Output of a DFT surrogate for possibly hypothetical materials (not calculations)

With ML-r2SCAN+rVV10, we obtain for hexagonal C(0001)/monoclinic BeP₂(110) a shortest distance across of 3.38 Å.
With ML-r2SCAN+rVV10, we obtain for FeYFr₂Br₆ (Fm-3m) a hole density of states mass of 6.1 m_e.
With ML-r2SCAN shifted to the HSE06 gap, we obtain for LaGaV2O8 (P-3m1) a refractive index at 589 nm (along c) of 2.06.
Calculations on PdCaAs (Pnma) with ML-DFT (r2SCAN) yield a cohesive energy with spin-orbit coupling of 4.07 eV/atom.